ML-r2SCAN+rVV10 predicts that 1L-Bi₂Te₃/TiN (100) has an unrelaxed work of separation W_sep of 0.65 J/m².

ML-r2SCAN+rVV10 gives 1L-BiOCl/AuIn₂ (111) an unrelaxed work of separation W_sep of 0.27 J/m².

ML-r2SCAN+rVV10 predicts that 1L-GeS/PtTe₂ has an unrelaxed work of separation W_sep of 0.33 J/m².

ML-r2SCAN+rVV10 gives 1L-phosphorene/graphite an unrelaxed work of separation W_sep of 0.34 J/m².

ML-r2SCAN+rVV10 predicts that 1L-WS₂/Fe (110) has an unrelaxed work of separation W_sep of 1.38 J/m².

ML-r2SCAN+rVV10 gives 1L-MoSSe (Se side down)/Sb (0001) an unrelaxed work of separation W_sep of 0.24 J/m².

ML-r2SCAN+rVV10 predicts that 1L-GaTe/MoSi₂ (110) has an unrelaxed work of separation W_sep of 0.81 J/m².

ML-r2SCAN+rVV10 gives 1L-BiOBr/TaSe₂ an unrelaxed work of separation W_sep of 0.23 J/m².

ML-r2SCAN+rVV10 gives 1L-BiOBr/Fe (110) an unrelaxed work of separation W_sep of 0.62 J/m².

ML-r2SCAN+rVV10 predicts that 1L-TiS₃/In (101) has an unrelaxed work of separation W_sep of 0.51 J/m².

ML-r2SCAN+rVV10 gives monolayer SnS2 on Co(0001) an unrelaxed work of separation W_sep of 3.56 J/m².

ML-r2SCAN+rVV10 gives 1L-MoS₂/Cd (101̄0) an unrelaxed work of separation W_sep of 0.44 J/m².

ML-r2SCAN+rVV10 predicts that monolayer WSSe (S side down) on Au(110) has an unrelaxed work of separation W_sep of 0.76 J/m².

ML-r2SCAN+rVV10 predicts that monolayer GaSe on Co(10-10) has an unrelaxed work of separation W_sep of 0.79 J/m².

ML-r2SCAN+rVV10 gives 1L-WSe₂/Cu (111) an unrelaxed work of separation W_sep of 0.78 J/m².

ML-r2SCAN+rVV10 gives monolayer GaS on Os(10-10) an unrelaxed work of separation W_sep of 1.32 J/m².

ML-r2SCAN+rVV10 predicts that 1L-MoTe₂/Au (110) has an unrelaxed work of separation W_sep of 0.91 J/m².

ML-r2SCAN+rVV10 predicts that 1L-α-In₂Se₃ (octahedral In down)/Sn (101) has an unrelaxed work of separation W_sep of 0.48 J/m².

ML-r2SCAN+rVV10 gives 1L-BiOBr/1T-TaS₂ an unrelaxed work of separation W_sep of 0.24 J/m².

ML-r2SCAN+rVV10 gives 1L-Sb₂Te₃/Co (0001) an unrelaxed work of separation W_sep of 1.46 J/m².

ML-r2SCAN+rVV10 predicts that 1L-α-In₂Se₃ (octahedral In down)/Sb (011̄2) has an unrelaxed work of separation W_sep of 0.36 J/m².

ML-r2SCAN+rVV10 gives 1L-Sb₂Te₃/Fe (100) an unrelaxed work of separation W_sep of 2.72 J/m².

ML-r2SCAN+rVV10 predicts that 1L-arsenene/Zn (0001) has an unrelaxed work of separation W_sep of 0.47 J/m².

ML-r2SCAN+rVV10 gives 1L-α-In₂Se₃ (octahedral In down)/Au (100) an unrelaxed work of separation W_sep of 0.85 J/m².